Estimated by a model fitted to DFT

At the ML-estimated r2SCAN+rVV10 level, FePt(101) (P4/mmm)/AgInS2(101) (I-42d) (remark: this method failed a lab check: work of separation) shows a separation work of 1.62 J/m^2.
At the ML-estimated r2SCAN+rVV10 level, Fm-3m Ni(110) on I4/mmm K2HgO2(001) (remark: this method failed a lab check: work of separation) shows a separation work of 0.42 J/m^2.